A fitted model's guesses for real and hypothetical materials

ML-r2SCAN+rVV10 run on amorphous Ge43Zn36Sn21 oxide (remark: a learned potential made the glass) finished: ρ = 5.27 g/cm3
ML-r2SCAN+rVV10 run on amorphous HfO2–SrO–La2O3–Nb2O5 (42.8 mol% HfO2, 41.6 mol% SrO, 13.3 mol% La2O3, 2.3 mol% Nb2O5) (remark: a learned potential made the glass) finished: ρ = 6.56 g/cm3
ML-r2SCAN+rVV10 run on amorphous SnO2–SiO2–ZnO–In2O3 (60.4 mol% SnO2, 22.9 mol% SiO2, 12.5 mol% ZnO, 4.2 mol% In2O3) (remark: a learned potential made the glass) finished: ρ = 5.57 g/cm3
ML-r2SCAN run on amorphous Fe71Nb11P18 (at.%) (remark: a learned potential made the glass) finished: ρ = 7.35 g/cm3
ML-r2SCAN+rVV10 run on amorphous ZrO2-SiO2-TiO2 (molar ratio 44:29:27) (remark: a learned potential made the glass) finished: ρ = 4.09 g/cm3
ML-r2SCAN+rVV10 run on amorphous Ge14Si10Se28S48 (at.%) (remark: a learned potential made the glass) finished: ρ = 2.84 g/cm3
ML-r2SCAN+rVV10 run on amorphous Hf0.94Al0.06O0.81N0.78 (remark: a learned potential made the glass) finished: ρ = 9.82 g/cm3
ML-r2SCAN+rVV10 run on amorphous Sr23Te64S13 (remark: a learned potential made the glass) finished: ρ = 5.19 g/cm3